A fitted model's guesses for materials that may not exist

We ran ML-r2SCAN meta-GGA on a stack with a mixed oxide of thallium (75%) and lead (25%) between amorphous SiO2 and amorphous HfO2 (remark: a learned potential made the glass; this method failed a lab check; the HfO2 is largely crystalline) and found that its threshold shift is -1.106 V. When CuAu(101) on GaPO4(01−12) (berlinite structure) is calculated with ML-r2SCAN+rVV10 (remark: this method failed a lab check), the work of separation is 0.72 J/m². We ran ML-r2SCAN+rVV10 on amorphous 69Lu2O3-27.6ZrO2-3.4P2O5 (mol%) (remark: a learned potential made the glass) and found that its Young's modulus is 121 GPa. When Al with Au in solid solution (650 K) is calculated with ML-r2SCAN meta-GGA, the free energy of segregation to grain boundaries is -0.44 eV. When SrMnF4 [Fddd] is calculated with ML-r2SCAN meta-GGA, the mean electron mass is 0.57 m_e. When a crystalline Ti3ZrN4 gate electrode on a-Al2O3, with 7 O/nm² at the interface is calculated with ML-r2SCAN meta-GGA (remark: a learned potential made the glass; this method failed a lab check), the effective work function is 5.52 eV. We ran ML-HSE06+SOC on a GaAs/MgSe0.1875S0.8125 heterostructure, pseudomorphic on In0.3125Al0.6875P(001) (remark: this method failed a lab check) and found that its hole barrier from the first layer into the second is 2.29 eV. When RuAu on amorphous Al2O3 with 4.5 O/nm² between them is calculated with ML-r2SCAN meta-GGA (remark: a learned potential made the glass), the unrelaxed work of separation is 1.81 J/m². We ran ML-r2SCAN meta-GGA on strontium platinum tungsten oxide (SrPtWO6) [P312, no. 149] (remark: without LO-TO splitting) and found that its top optical phonon is 766 cm-1. When a vacant Sn site in O8 Si1 Sn3 [I-42m, no. 121] is calculated with ML-r2SCAN with HSE06 band edges (remark: further charges may be stable), the transition level above valence band (0/-1) is 2.01 eV. When Mg replacing Ga in gallium oxide (Ga2O3) [C2/m, no. 12] (optimal growth conditions for forming the defect) is calculated with ML-r2SCAN with HSE06 band edges (remark: further charges may be stable), the formation energy with Fermi level in mid gap is 1.07 eV. We ran ML-r2SCAN meta-GGA on a neutral vacant K site in Ba3 Ge1 K1 Se3 [I-43m, no. 217] (K-rich) and found that its defect formation energy is 2.00 eV. We ran ML-HSE06 hybrid DFT on indium gallium oxide (In2Ga4O9) [C2/m, no. 12] and found that its electronic permittivity is 3.63. We ran ML-r2SCAN+rVV10 on amorphous P16Se84 (remark: a learned potential made the glass) and found that its formation energy is 0.06 eV/atom. We ran ML-r2SCAN+rVV10 on two-layer CuC2S2O6F6 (remark: this method failed a lab check) and found that its work of separation is 0.162 J/m². When amorphous Al0.6Si0.4N1.13 on monolayer MoTe2 is calculated with ML-r2SCAN with hybrid band edges (remark: a learned potential made the glass; this method failed a lab check), the electron barrier is 1.20 eV. When a Cu3Al(100) (Pmmn)/SrTa2O6(100) (Pnma) Schottky contact is calculated with ML-r2SCAN+rVV10 with HSE06 band edges (remark: this method failed a lab check), the electron barrier is 0.28 eV. We ran ML-r2SCAN+rVV10 with HSE06 band edges on F-43m ZnSe(100) on Cmce Ba2PdF6(100) and found that its valence offset (film less substrate) is 2.44 eV. We ran ML-r2SCAN meta-GGA on the (111) facet of CrCu7 intermetallic [Fm-3m, no. 225] and found that its work function is 4.71 eV. We ran ML-r2SCAN with HSE06's shift on amorphous 35.5Nb2O5-38.7SiO2-18.5Na2O-7.3Bi2O3 (mol%) (remark: a learned potential made the glass; this method failed a lab check) and found that its predicted Tauc gap is 4.30 eV. We ran ML-r2SCAN meta-GGA on Na4 O5 Te1 [P3m1, no. 156] and found that its predicted band gap is 2.10 eV. We ran ML-r2SCAN meta-GGA on copper magnesium titanium selenide (Cu2MgTiSe4) [I-42m, no. 121] (remark: without LO-TO splitting) and found that its top optical phonon is 334 cm-1. When a Ge0.75Si0.25/CdS heterostructure, pseudomorphic on Zn0.0625Cd0.9375S(001) is calculated with ML-HSE06+SOC (remark: this method failed a lab check), the electron barrier from the first layer into the second is -0.29 eV. We ran ML-r2SCAN+rVV10 on the AgTaF6(001) (P42/mcm)/SrPo(100) (Fm-3m) interface (remark: this method failed a lab check) and found that its work of separation is 0.82 J/m².